ML-hybrid DFT (HSE06) predicts that C₁₁H₁₅N₃O₇ in P-1, No. 2 has an estimated band-gap energy of 3.8 eV.

ML-r²SCAN with HSE06 band edges predicts that the PdCoO₂/AlN(0001) contact (remark: this method failed a lab check) has an n-type Schottky barrier height of 3.6 eV.

ML-r²SCAN with HSE06's shift gives (Bi₀.₆₆La₀.₂₆In₀.₀₈)₂O₃ glass (remark: a learned potential made the glass; this method failed a lab check) an estimated Tauc band gap of 3.1 eV.

ML-r²SCAN+rVV10 predicts that the LaPO₄(001)/Sb(0001) interface (remark: this method failed a lab check) has a work of interfacial separation per unit area of 0.3 J/m².

ML-hybrid DFT (HSE06) gives Y/Ti-doped SiO₂ glass (19 cation % Y and 5 cation % Ti) (remark: a learned potential made the glass) an estimated E_g (with band tails) of 5.1 eV.

ML-DFT (r2SCAN) predicts that niobium-zirconium-tellurium glass (65 at.% Nb, 8 at.% Zr and 27 at.% Te) (remark: a learned potential made the glass; the modulus is about 15% above a fully relaxed glass's) has an E of 88 GPa.

ML-r²SCAN+rVV10 predicts that two-layer PdI₂O₆ (remark: this method failed a lab check) has a separation work of 0.80 J/m².

ML-r²SCAN+rVV10 gives germanium-arsenic-antimony-selenium glass (25 at.% Ge, 17 at.% As, 9 at.% Sb and 49 at.% Se) (remark: a learned potential made the glass) an energy of formation ΔE_f of -0.1 eV per atom.

ML-r²SCAN+rVV10 predicts that Br₂ClGeTl in Cm, No. 8 has an electron effective mass of 0.26 m₀.

ML-DFT (r2SCAN) gives copper-zirconium-niobium-gold glass (69 at.% Cu, 14 at.% Zr, 9 at.% Nb and 8 at.% Au) (remark: a learned potential made the glass) an energy of formation ΔE_f of 0.0 eV per atom.

ML-DFT (r2SCAN) predicts that C₂PbZr₃ in P6₃/mmc, No. 194 has a modulus of rigidity of 97 GPa.

ML-HSE06 with spin–orbit coupling predicts that the GaSb/Cd₀.₅Mg₀.₅Se₀.₆₂₅Te₀.₃₇₅ heterojunction, strained to In₀.₁₈₇₅Ga₀.₈₁₂₅Sb (001) (remark: this method failed a lab check) has a valence band offset ΔE_v (positive if lower in Cd₀.₅Mg₀.₅Se₀.₆₂₅Te₀.₃₇₅) of 1.4 eV.

ML-hybrid DFT (HSE06) gives Li on Mg's site in Mg2ZnSeS2 in Cmc21 (remark: further charges may be stable) a trap level E_t − E_v (0/1-) of 0.7 eV.

ML-r²SCAN+rVV10 predicts that the Sb(0001)/1L MoSSe (S side down) contact has a work of separation without relaxation of 0.3 J/m².

ML-r²SCAN+rVV10 gives monolayer PtSe2 on IrTe2 a work of separation without relaxation of 0.4 J/m².

ML-DFT (r2SCAN) predicts that arsenic-tellurium-sulfur glass (32 at.% As, 15 at.% Te and 53 at.% S) (remark: a learned potential made the glass) has a static relative permittivity ε_r of 12.